Estimated by a model fitted to DFT

According to estimated r2SCAN+rVV10, cubic GaAs(100) covered by orthorhombic SrZnO2(001) has a work of separation of 1.26 J/m².
According to estimated r2SCAN+rVV10, Im-3m Na(110) on Fdd2 Sr3P4(100) (remark: this method failed a lab check: work of separation) has a work of separation of 0.83 J/m².
At the estimated r2SCAN+rVV10 level, bct In(110) covered by hexagonal PtSn(10-10) shows a work of separation of 1.6 J/m².
At the estimated r2SCAN+rVV10 level, cubic SrCl2(111) covered by pyrite CuS2(100) (remark: this method failed a lab check: work of separation) shows a work of separation of 0.32 J/m².
At the estimated r2SCAN+rVV10 level, monoclinic NbSb2(10-1) covered by hexagonal Be(10-10) shows a work of separation of 1.35 J/m².
At the estimated r2SCAN+rVV10 level, cubic TaIr3(110) covered by cubic TiW(110) [bcc (110)] shows a work of separation of 5.83 J/m².
At the estimated r2SCAN+rVV10 level, rhombohedral KDyS2(10-14) covered by tetragonal FePd(001) (remark: this method failed a lab check: work of separation) shows a work of separation of 1.52 J/m².
According to estimated r2SCAN+rVV10, orthorhombic SrZnO2(001) covered by face-centered cubic Au(110) (remark: this method failed a lab check: work of separation) has a work of separation of 1.2 J/m².
According to estimated r2SCAN+rVV10, B2 TlCl(110) covered by cubic LuMg(100) (remark: this method failed a lab check: work of separation) has a work of separation of 1.39 J/m².
According to estimated r2SCAN+rVV10, tetragonal WSi2(110) covered by tetragonal FePd(101) has a work of separation of 3.84 J/m².
At the estimated r2SCAN+rVV10 level, Ba(110) on Mo2B(101) (CuAl2 structure) (remark: this method has passed no lab check, and failed one on pairs that react) shows a work of separation of 2.06 J/m².
According to estimated r2SCAN+rVV10, β-ThCl4(101) covered by β-Co(110) (remark: this method failed a lab check: work of separation) has a work of separation of 0.99 J/m².
According to estimated r2SCAN+rVV10, β-Ta2N(0001) covered by trigonal HfTe2(0001) has a work of separation of 1.63 J/m².
According to estimated r2SCAN+rVV10, cubic GaAs(111)A covered by trigonal MgBe2N2(0001) has a work of separation of 0.52 J/m².
At the estimated r2SCAN+rVV10 level, trigonal SnSe2(0001) covered by hexagonal Zr3Al3C5(0001) (remark: this method failed a lab check: work of separation) shows a work of separation of 1.8 J/m².
According to estimated r2SCAN+rVV10, trigonal BaMg2As2(0001) covered by CsCl-type TbMg(100) (remark: this method failed a lab check: work of separation) has a work of separation of 1.58 J/m².
According to estimated r2SCAN+rVV10, rhombohedral AgScO2(0001) covered by cubic TiC(100) (remark: this method failed a lab check: work of separation) has a work of separation of 1.85 J/m².
At the estimated r2SCAN+rVV10 level, cubic AgBr(100) covered by cubic TaC(100) (remark: this method failed a lab check: work of separation) shows a work of separation of 0.84 J/m².
At the estimated r2SCAN+rVV10 level, cubic Laves phase YRh2(100) covered by rhombohedral Bi3Se4(0001) shows a work of separation of 2.69 J/m².
According to estimated r2SCAN+rVV10, rhombohedral MgTiO3(10-14) covered by Mn5Si3-type Ti5Si3(10-10) (remark: this method failed a lab check: work of separation) has a work of separation of 2.73 J/m².
According to estimated r2SCAN+rVV10, trigonal PtSe2(0001) covered by B2 PrHg(110) has a work of separation of 1.52 J/m².
According to estimated r2SCAN+rVV10, cubic Laves phase NdMg2(111) covered by cubic Cu3Au(110) has a work of separation of 2.7 J/m².
At the estimated r2SCAN+rVV10 level, orthorhombic ZrGeTe4(010) covered by NaCl-type HgPo(110) (remark: this method failed a lab check: work of separation) shows a work of separation of 0.39 J/m².
At the estimated r2SCAN+rVV10 level, tetragonal MoSi2(001) covered by cubic V3Ge(110) shows a work of separation of 4.79 J/m².
According to estimated r2SCAN+rVV10, the Mg(0001)/Pb-terminated PbTiO3(100) (tetragonal perovskite type) interface (remark: this method failed a lab check: a work of adhesion's change between two substrates) has a work of separation of 0.65 J/m².
At the estimated r2SCAN+rVV10 level, orthorhombic CoB(110) covered by rhombohedral Ti8C5(01-12) shows a work of separation of 4.4 J/m².
At the estimated r2SCAN+rVV10 level, Cd(0001) on CoSi2(111) (fluorite structure) (remark: this method has passed no lab check, and failed one on pairs that react) shows a work of separation of 1.77 J/m².
At the estimated r2SCAN+rVV10 level, cubic Fe(110) covered by tetragonal TaP(001) shows a work of separation of 4.45 J/m².
According to estimated r2SCAN+rVV10, I-42d MgGeAs2(100) on R-3m NaRhO2(0001) has a work of separation of 1.2 J/m².
At the estimated r2SCAN+rVV10 level, CuZn(110) on TiSi2(010) (C49 structure) (remark: this method has passed no lab check, and failed one on pairs that react) shows a work of separation of 3.25 J/m².
At the estimated r2SCAN+rVV10 level, the RuAl(110)/TaN(11−20) (ε-TaN structure) interface (remark: this method has passed no lab check, and failed one on pairs that react) shows a work of separation of 3.15 J/m².
At the estimated r2SCAN+rVV10 level, Al(111) on Sn-ended SrSnO3(010) (orthorhombic perovskite structure) (remark: this method failed a lab check: a work of adhesion's change between two substrates) shows a work of separation of 2.05 J/m².